Properties predicted by machine learning for known or invented materials (not simulated directly).

With ML-r2SCAN+rVV10, we obtain for the Sb(0001)/1L ZrSe2 junction an unrelaxed interfacial cleavage energy of 0.27 J m-2.
Calculations on the V(110)/1L WSe2 junction with ML-r2SCAN+rVV10 yield an unrelaxed interfacial cleavage energy of 1.48 J m-2.
Calculations on the Ru(11-20)/1L Sb2Te3 junction with ML-r2SCAN+rVV10 yield an unrelaxed interfacial cleavage energy of 4.24 J m-2.
Calculations on the ZrTe2/1L Bi2Te3 junction with ML-r2SCAN+rVV10 yield an unrelaxed interfacial cleavage energy of 0.25 J m-2.
Calculations on the CuZn(110)/1L SnS2 junction with ML-r2SCAN+rVV10 yield an unrelaxed interfacial cleavage energy of 4.73 J m-2.
Calculations on the Ir(100)/1L antimonene junction with ML-r2SCAN+rVV10 yield an unrelaxed interfacial cleavage energy of 2.55 J m-2.
Calculations on monolayer WSe2 on Sc(0001) with ML-r2SCAN+rVV10 yield an unrelaxed interfacial cleavage energy of 1.82 J m-2.
With ML-r2SCAN+rVV10, we obtain for the Pd(111)/1L SnS2 junction an unrelaxed interfacial cleavage energy of 1.82 J m-2.
With ML-r2SCAN+rVV10, we obtain for the Zn(10-10)/1L PtSe2 junction an unrelaxed interfacial cleavage energy of 0.50 J m-2.
With ML-r2SCAN+rVV10, we obtain for monolayer SnO on NbC(100) an unrelaxed interfacial cleavage energy of 0.66 J m-2.
Calculations on monolayer PtTe2 on V(110) with ML-r2SCAN+rVV10 yield an unrelaxed interfacial cleavage energy of 2.19 J m-2.
With ML-r2SCAN+rVV10, we obtain for the Ru(11-20)/1L α-In2Se3 (tetrahedral In down) junction an unrelaxed interfacial cleavage energy of 4.91 J m-2.
Calculations on monolayer GaSe on Td-WTe2 with ML-r2SCAN+rVV10 yield an unrelaxed interfacial cleavage energy of 0.23 J m-2.
With ML-r2SCAN+rVV10, we obtain for the TaC(100)/1L BiOI junction an unrelaxed interfacial cleavage energy of 0.48 J m-2.
With ML-r2SCAN+rVV10, we obtain for the TiC(100)/1L BiOBr junction an unrelaxed interfacial cleavage energy of 0.33 J m-2.
Calculations on monolayer α-In2Se3 (octahedral In down) on Ti(0001) with ML-r2SCAN+rVV10 yield an unrelaxed interfacial cleavage energy of 6.53 J m-2.
With ML-r2SCAN+rVV10, we obtain for the Fe(110)/1L ZrNCl junction an unrelaxed interfacial cleavage energy of 0.44 J m-2.
With ML-r2SCAN+rVV10, we obtain for the Ru(0001)/1L TiS3 junction an unrelaxed interfacial cleavage energy of 3.02 J m-2.
Calculations on the HfTe2/1L SnS junction with ML-r2SCAN+rVV10 yield an unrelaxed interfacial cleavage energy of 0.30 J m-2.
With ML-r2SCAN+rVV10, we obtain for the Ti3C2Cl2/1L BiOBr junction an unrelaxed interfacial cleavage energy of 0.22 J m-2.
With ML-r2SCAN+rVV10, we obtain for monolayer BiOCl on Pb(111) an unrelaxed interfacial cleavage energy of 0.29 J m-2.
Calculations on monolayer MoSe2 on TaS2 with ML-r2SCAN+rVV10 yield an unrelaxed interfacial cleavage energy of 0.35 J m-2.
Calculations on the TaS2/1L WSe2 junction with ML-r2SCAN+rVV10 yield an unrelaxed interfacial cleavage energy of 0.35 J m-2.
With ML-r2SCAN+rVV10, we obtain for monolayer ZrSe2 on RuO2(110) an unrelaxed interfacial cleavage energy of 0.33 J m-2.
With ML-r2SCAN+rVV10, we obtain for the NbC(100)/1L MoSi2N4 junction an unrelaxed interfacial cleavage energy of 0.46 J m-2.
Calculations on the Pd(100)/1L GaTe junction with ML-r2SCAN+rVV10 yield an unrelaxed interfacial cleavage energy of 1.57 J m-2.
With ML-r2SCAN+rVV10, we obtain for the Rh(111)/1L SnO junction an unrelaxed interfacial cleavage energy of 2.33 J m-2.
Calculations on the PdBi2/1L phosphorene junction with ML-r2SCAN+rVV10 yield an unrelaxed interfacial cleavage energy of 0.42 J m-2.
Calculations on monolayer GeS on ZrSiTe with ML-r2SCAN+rVV10 yield an unrelaxed interfacial cleavage energy of 0.29 J m-2.
With ML-r2SCAN+rVV10, we obtain for the Zn(10-10)/1L HfS2 junction an unrelaxed interfacial cleavage energy of 0.43 J m-2.
Calculations on the Pb(111)/1L TiS3 junction with ML-r2SCAN+rVV10 yield an unrelaxed interfacial cleavage energy of 0.50 J m-2.
With ML-r2SCAN+rVV10, we obtain for monolayer ZrSe2 on Rh(100) an unrelaxed interfacial cleavage energy of 1.70 J m-2.